Estimates, from a fitted model

> what's the room-temperature ML-estimated Debye characteristic temperature of Sr2CuTe0.78W0.22O6?
370 K
> what's the room-temperature ML-estimated Debye characteristic temperature of SrTe$_{2}$As$_{2}$?
190 K
> what's the room-temperature ML-estimated Debye characteristic temperature of LaCa$_{0.5}$Ba$_{0.5}$NiO$_{4}$?
430 K
> what's the room-temperature ML-estimated Debye characteristic temperature of SrCo$_{2}$Se$_{2}$O?
400 K